Task: estimate the ML-r²SCAN+rVV10 shifted to the HSE06 gap result for SnLiBr2F in No. 11.
Answer: n(589 nm) 2.12

Task: estimate the ML-HSE06 + SOC result for the GaAs1−xPx (x = 0.4375)/In0.125Al0.875As0.6875P0.3125 heterojunction, strained to Al0.8125Ga0.1875P (001).
Answer: estimated energy gap of In0.125Al0.875As0.6875P0.3125 1.65 eV